Properties predicted by machine learning for materials that may not exist (not simulated directly)

[ML-r2SCAN+rVV10] amorphous Zn63Hf25Al12 oxide (remark: a learned potential made the glass): Young's modulus = 108 GPa
[ML-r2SCAN meta-GGA] tetragonal copper hafnium telluride (Cu4HfTe4) in I-42m, tetragonal: estimated band gap = 1.5 eV
[an ML model of the study of a defect (r2SCAN, against HSE06's band edges, with one trapped carrier's self-interaction removed)] orthorhombic lithium chromium titanate (LiCrTiO4) in Imma, orthorhombic, chromium vacancy defect (remark: further charges may be stable): defect's formation energy in mid-gap, under the growth that favours it = 3.0 eV
[ML-r2SCAN+rVV10 with HSE06 band edges] Ta(110) on CdF2(110) (fluorite structure): electron barrier = 0.0 eV
[ML-r2SCAN+rVV10] amorphous Zn67Mg33 oxide (remark: a learned potential made the glass): formation energy = -1.9 eV/atom
[ML-r2SCAN+D3] amorphous Ga7As5Te76S12 (remark: a learned potential made the glass): estimated gap without tail states = 0.9 eV
[ML-r2SCAN+U] MnY2SnO6 in R3: hole mass = 9 m_e
[ML-r2SCAN meta-GGA] MnZn deposited on a-SiO2 (remark: a learned potential made the glass; this method failed a lab check): effective work function = 4.0 eV
[ML-r2SCAN+rVV10] C8H10P2ORu in P21/c: formation energy = -0.1 eV per atom
[ML-r2SCAN meta-GGA] rhombohedral Sc-Hf-Bi compound ScHf2Bi in R3m, rhombohedral: bulk modulus = 87 GPa
[ML-r2SCAN+rVV10] monoclinic lanthanum yttrium sulfide (LaY3S6) in P2_1/m, monoclinic: mean lattice thermal conductivity with one isotope of each element at 300 K by the Boltzmann equation in r2SCAN = 4 W/(m K)
[ML-r2SCAN+rVV10] film of orthorhombic InS(101) on rhombohedral Bi2Te2Se(0001) (remark: this method failed a lab check): work of separation = 0.3 J/m²